{"formula": "amorphous Se41B26P22Al11 oxide", "xc": "ML-r²SCAN", "remark": "a learned potential made the glass", "zero-frequency dielectric constant": 6.54}
{"formula": "amorphous Hf-La-Y-O (cation ratio Hf:La:Y = 54:26:20)", "xc": "ML-r²SCAN", "remark": "a learned potential made the glass", "zero-frequency dielectric constant": 20.8}
{"formula": "amorphous Si81K10Mg9 oxynitride with 48% N", "xc": "ML-r²SCAN", "remark": "a learned potential made the glass", "zero-frequency dielectric constant": 7.05}
{"formula": "amorphous P45B35Ta20 oxide", "xc": "ML-r²SCAN", "remark": "a learned potential made the glass", "zero-frequency dielectric constant": 6.80}
{"formula": "amorphous Zr-Hf-W-La-O (cation ratio Zr:Hf:W:La = 47:27:18:8)", "xc": "ML-r²SCAN", "remark": "a learned potential made the glass", "zero-frequency dielectric constant": 19.7}
{"formula": "amorphous In45Al26P21Ni8 oxide", "xc": "ML-r²SCAN", "remark": "a learned potential made the glass", "zero-frequency dielectric constant": 10.7}
{"formula": "amorphous indium-silicon-tellurium-selenium (28 at.% In, 33 at.% Si, 19 at.% Te and 20 at.% Se)", "xc": "ML-r²SCAN", "remark": "a learned potential made the glass", "zero-frequency dielectric constant": 20.0}
{"formula": "amorphous Al-Ta-Zn-O (cation ratio Al:Ta:Zn = 55:35:10)", "xc": "ML-r²SCAN", "remark": "a learned potential made the glass", "zero-frequency dielectric constant": 12.2}
{"formula": "amorphous Zn50Ge26Mg24 oxide", "xc": "ML-r²SCAN", "remark": "a learned potential made the glass", "zero-frequency dielectric constant": 10.8}
{"formula": "amorphous germanium-antimony-selenium (22 at.% Ge, 10 at.% Sb and 68 at.% Se)", "xc": "ML-r²SCAN", "remark": "a learned potential made the glass", "zero-frequency dielectric constant": 10.5}
{"formula": "amorphous zinc-antimony-sulfur (6 at.% Zn, 33 at.% Sb and 61 at.% S)", "xc": "ML-r²SCAN", "remark": "a learned potential made the glass", "zero-frequency dielectric constant": 19.1}
{"formula": "amorphous germanium-antimony-selenium (24 at.% Ge, 18 at.% Sb and 58 at.% Se)", "xc": "ML-r²SCAN", "remark": "a learned potential made the glass", "zero-frequency dielectric constant": 17.7}